| formula | symmetry | case | functional | remark | result |
|---|---|---|---|---|---|
| Ag₂HgGeS₄ | C2/m, monoclinic | Li substituting for Hg, growth conditions giving the lowest defect formation energy | ML-r2SCAN with HSE06 band edges | further charges may be stable | formation energy with Fermi level in mid gap 0.2 eV |
| FrK₂CrO₄ | I4̄2m, tetragonal | vacancy on the O sublattice | ML-HSE06 | further charges may be stable | transition level above valence band (+1/0) 1.1 eV |
| Zn₀.₉₃₇₅Cd₀.₀₆₂₅S₀.₁₈₇₅Se₀.₈₁₂₅/In₀.₀₆₂₅Al₀.₈₁₂₅Ga₀.₁₂₅As₀.₄₃₇₅P₀.₅₆₂₅ heterostructure on GaAs(001) | - | - | ML-HSE06+SOC | this method failed a lab check | hole barrier from the first layer into the second -0.4 eV |
| Sr₄HfPoBi₂O₁₂ | R3̄, rhombohedral | - | ML-PBEsol+U | - | static dielectric constant 38 |